Learned estimates of DFT results for known or invented materials (not first-principles results).

* tetragonal LaInGeP (space group P4/nmm): ML-r2SCAN meta-GGA plasma frequency 4.50 eV
* I41/a CaWO4(112) on R-3m KTbS2(0001): ML-r²SCAN+rVV10 with HSE06 band edges (remark: 4f levels left out) band offset VBM(CaWO4) − VBM(KTbS2) -5.06 eV
* tetragonal CaAgSeF (space group P4/nmm), V_Se⁰, in the selenium-rich limit: ML-r2SCAN meta-GGA energy of formation 2.26 eV
* rhombohedral Na3Ga3Se2O4 (space group R-3m): ML-r²SCAN+rVV10 shear modulus 54 GPa